Rough figures, taken from calculations and perturbed at random

Formula  System  Functional  Result
4H-SiC  nearest-neighbour configuration of the Cl_C substitutional defect and one As atom in place of a host Si atom  approximate HSE06  binding energy (positive if they attract) (As_Si(+1) + Cl_C(+2) → As_Si–Cl_C(+3)) -0.98 eV
monoclinic HfO2  C substituting for O paired with substitutional Y on the Hf sublattice  approximate HSE06  ε(+2/0) referenced to the valence band edge 2.95 eV